Formula, Space group, System, Theory, Remark, Result
Sn₁₄Se₇₁S₁₅ glass, -, -, ML-r2SCAN+rVV10, a learned potential made the glass, Young's modulus (Y) 13.3 GPa
P63/mmc TlInS2(0001) on P21/c La2Si2O7(011), -, -, ML-r2SCAN+rVV10 with HSE06 band edges, -, valence band discontinuity ΔEv (positive if higher in the film) 2.20 eV
CuFe2InSe4, I-42m, "neutral Se vacancy, Se-rich", ML-r²SCAN, -, E_f 3.00 eV
VGe₂/AlGaAs₂(110) Schottky junction, -, -, ML-r²SCAN, -, specific interface energy γi 1.12 J/m^2
C2/c CaAl4O7(100) on P41212 MgAs4(100), -, -, ML-r2SCAN+rVV10, this method failed a lab check, work of interfacial separation 0.69 J/m^2
Hf₀.₅₉Na₀.₄₁O₁.₀₅₉N₀.₂₁₇ glass, -, -, ML-r2SCAN+rVV10, a learned potential made the glass, Young's modulus (Y) 97 GPa
Ba₃Gd₄O₉, "R32, #155", "(101̄4)-oriented surface, from the bulk band edges", ML-HSE06, -, ionization potential (IP) 4.68 eV
Cs₂CuO₂, "Immm, #71", "(1 1 0)-oriented surface, from the bulk band edges", ML-r2SCAN+U, -, ionization potential (IP) 2.50 eV
Li(110) on LiGaO2(100) (β-NaFeO2 structure), -, -, ML-r2SCAN+rVV10 with HSE06 band edges, -, barrier height ΦBn 0.62 eV
amorphous Co41B43Fe16, -, -, ML-r²SCAN, a learned potential made the glass; the modulus is about 15% above a fully relaxed glass's, Young's modulus (Y) 227 GPa
boron in tantalum at 400 K, -, -, ML-r²SCAN, -, free energy of grain boundary segregation -2.63 eV
TaGe2 on 6H-SiC(0001), -, -, ML-r2SCAN with HSE06 band edges, this method failed a lab check, barrier height ΦBn 1.12 eV
Ima2 Sr₂In₂O₅(100) deposited on P4/nmm LaOF(100), -, -, ML-r2SCAN+rVV10 with HSE06 band edges, -, valence band discontinuity ΔEv (positive if higher in the film) 1.67 eV
Gd8CoGa7O24, P-1, -, ML-HSE06, -, predicted VBM–CBM gap 4.43 eV
ordered AgGa₀.₅Al₀.₅O₂, "P3̄m1, #164", Si_{Ga} center, ML-DD-RSH-CAM, further charges may be stable, donor level (+/0) above Ev 3.04 eV
Ag2ZnGeTeSe3, C2/c, F on Te's site, ML-r2SCAN+rVV10 with HSE06 band edges, further charges may be stable, donor level (+/0) above Ev 0.59 eV
K₂WO₄, "C2/m, #12", (1 1 1)-oriented surface, ML-r²SCAN, -, ionization potential (IP) 5.73 eV
NiCoZnTe3, F-43m, -, ML-r2SCAN+rVV10, -, formation enthalpy -0.18 eV/atom
Ta₂RuPdSn₂, "I4̄2d, #122", V_{Ta} center, ML-HSE06, further charges may be stable, donor level (+/0) above Ev 0.40 eV
LiSr₄La₃N₆, "Im3̄m, #229", -, ML-r²SCAN, -, effective mass of electrons 0.38 m_0
Na₄MoS₂N₂, "P1̄, #2", -, ML-r²SCAN, -, electronic part of the relative permittivity (εel) 3.88
Na26Nb9Cu2O38, C2/m, -, ML-r2SCAN+U, -, predicted VBM–CBM gap 1.03 eV
Sc2V4Zn3C3, C2/c, -, ML-r²SCAN, -, incompressibility 143 GPa
La₀.₅Bi₀.₅Sc₀.₅Y₀.₅O₃/PbSnO₃ on a (001) GdScO₃ substrate, -, -, an ML model of a dielectric-dependent hybrid+SOC, this method failed a lab check, conduction band discontinuity ΔEc (positive if higher in the second layer) -1.07 eV
YbPd₂AsP, "I4mm, #107", -, ML-r²SCAN, -, plasma energy ħω_p 3.79 eV
NiPdY, P-62m, -, ML-r²SCAN, -, intrinsic resistivity at 300 K 26.7 μΩ-cm
K₃Tl₃Sn₂O₈, "C2, #5", -, ML-r²SCAN, -, effective mass of electrons 0.78 m_0
Mo2Rh9Pd, P4/mmm, -, ML-r²SCAN, -, predicted VBM–CBM gap 0.00 eV
KTaO3/SrSnO3 on KNbO3(001), -, -, an ML model of a dielectric-dependent hybrid+SOC, this method failed a lab check, valence band discontinuity ΔEv (positive if higher in the first layer) 0.46 eV
amorphous Si87Sr13 oxynitride with 26% N, -, -, an ML model of a learned potential, -, ρ 2.79 g/cm3
La₁₁Y₂Al₂Ag₆, "Immm, #71", -, ML-r²SCAN, -, incompressibility 43.5 GPa
Al₀.₈₇₅Ga₀.₁₂₅As₀.₃₇₅Sb₀.₆₂₅/In₀.₇₅Al₀.₂₅As₀.₅Sb₀.₅ on a (001) InSb substrate, -, -, ML-HSE06+SOC, this method failed a lab check, valence band discontinuity ΔEv (positive if higher in the first layer) 0.00 eV